Machine-learning estimates, not calculations

{"formula": "monoclinic hafnia", "case": "complex of Hf on the O site and a Si-for-Hf substitution", "xc": "ML-predicted HSE06 hybrid DFT", "remark": "shallow levels aren't counted", "(2−/3−) thermodynamic transition level above the valence band edge [eV]": 5.41}
{"formula": "IGZO", "sg": "P2/m, monoclinic", "case": "complex of a Ti-for-In substitution and a Ga-site vacancy, modeled as an ordered alloy", "xc": "estimated HSE06 hybrid DFT", "binding energy for neutral pair from neutral constituents (positive if bound) [eV]": 1.7}